Rough figures, taken from calculations and perturbed at random.

The approximate DFT-r2SCAN number for the unrelaxed W_sep of a crystalline MoZrC2 gate on HfO2, with 2 O/nm² at the interface (remark: a learned potential made the glass) is about 2.66 J/m².
Within the approximate DFT-r2SCAN approximation, the dopant segregation energy (interface minus Si bulk) for aluminum occupying germanium or silicon sites at the interface of silicon grown on (001)-oriented Si0.75Ge0.25 (0.83×10¹⁴ cm⁻²) (remark: the alloy is an ordered stand-in) takes the value about -0.19 eV.
With the approximate DFT-r2SCAN functional, the dopant energy at the interface relative to that in bulk GaN for Mg in place of Al or Ga at the interface of Al0.25Ga0.75N on GaN(0001) (2.85×10¹⁴ per cm²) works out to 0.01 eV.
Density functional theory with approximate DFT-r2SCAN puts the dopant energy at the interface relative to that in bulk In0.5Ga0.5P for substitutional Si on the Al, Ga or In site at the In0.5Al0.5P/In0.5Ga0.5P(001) heterointerface (1.55×10¹⁴ cm⁻²) at about 0.0 eV.
In approximate PBE0, the binding energy Eb ((Zn_Ga–Va_Ga)^+1 from Zn_Ga^0 + Va_Ga^+1, isolated defects minus complex) associated with a zinc dopant on a gallium site adjacent to a vacant gallium site (ZnGa–VGa) in monoclinic gallium(III) oxide (remark: Zn_Ga–v_Ga(+1) can rearrange into a lower defect; the host may rearrange around Zn_Ga–v_Ga(+1); Zn_Ga–v_Ga can rearrange into a lower defect; v_Ga(+1) can rearrange into a lower defect; the host may rearrange around v_Ga(+1); v_Ga can rearrange into a lower defect) is 0.29 eV.
Q: What is the approximate DFT-HSE06 3D migration energy barrier Em for interstitial tungsten diffusion in anatase titanium dioxide (4+ charge state)? A: about 2.3 eV.
Using approximate DFT-r2SCAN, we find that the trap level Et − Ev (+2/+1) for Al on In's site next to Si on In's site in bixbyite In2O3 (Ia-3) is -0.14 eV.
[approximate r2SCAN+rVV10 with HSE06 band edges] The conduction band offset Ec(Pr2O2S) − Ec(InSe) for a film of Pr2O2S(0001) on InSe(0001) (P63/mmc) (remark: 4f levels left out) is 3.02 eV.
Going by approximate r2SCAN+rVV10 with HSE06 band edges, the ΦBn for Nb(111) on rhombohedral Al2O3(0001) (remark: this method failed a lab check: a barrier's change between two metals on one substrate) should be 3.69 eV.
The approximate DFT-r2SCAN number for the grain boundary segregation free energy of Mo in the Ni matrix (T = 400 K) is about -0.19 eV.
The value we adopt for the approximate DFT-r2SCAN dopant energy difference (Si0.5Ge0.5 interior minus Si interior) of the Si0.5Ge0.5/Si(111) heterostructure with an interfacial Ge or Si atom replaced by Te (1.95×10¹⁴ cm⁻²) (remark: the alloy is an ordered stand-in) is about 0.07 eV.
Applied to In2Se3-tet/MoSi2N4 bilayer, approximate r2SCAN+rVV10 with HSE06 band edges gives the conduction band offset Ec(In2Se3-tet) − Ec(MoSi2N4) as about -0.62 eV.
